# Predictions of a model fitted to DFT for materials that may not exist

ML-r2SCAN+rVV10 run on Sr2Rh3Zn (No. 166) finished: absorptive part ε2 of the complex permittivity for 633 nm light = 18.9
ML-r2SCAN+U run on TeCrIr4 (No. 109) finished: volume per atom = 16.4 Å³ per atom